Estimates, from a fitted model

For each compound: ML-estimated linear thermal expansivity [10⁻⁶/K]; ML-estimated thermal conductivity [W/(m K)]; ML-estimated Debye temperature [K]; ML-estimated temperature of fusion [K]
TiMnN2: 9.3 12.9 630 2100
FeRhIrCr: 10.3 37.9 430 1900
CdBa2Al2O6: 9.0 1.92 350 1800
Eu2Co(OH)6: 16.3 2.49 360 950
CrMn0.22Fe0.78AsS0.85: 13.0 3.90 340 1300
Bi0.92O0.08: 16.7 7.0 120 540
ZrTi0.9Ge0.1O4: 7.3 3.27 580 2000
Al0.87Sc0.13N (P63mc, #186): 4.6 9.1 850 2400